These calculated values have been blurred a little, so none is exact

At the approximate hybrid DFT (HSE06) level, the magnesium–scandium complex (Mg_Hf–Sc_Hf) in hafnium oxide (HfO₂) (#29) (remark: the host may rearrange around Mg_Hf(+1)) shows a binding energy (positive if they attract) (Mg_Hf(+1) + Sc_Hf(-1) → Mg_Hf–Sc_Hf(0)) of 1.45 eV. At the approximate hybrid DFT (HSE06) level, C on Al's site next to a vacancy of Al in alpha-Al2O3 (R-3c) (remark: the host may rearrange around C_Al–v_Al(-7); C_Al–v_Al(-7) may not be converged; the host may rearrange around C_Al(-3); v_Al can rearrange into a lower defect) shows a binding energy (positive if they attract) (C_Al(-3) + v_Al(-3) + e⁻ → C_Al–v_Al(-7)) of -1.48 eV.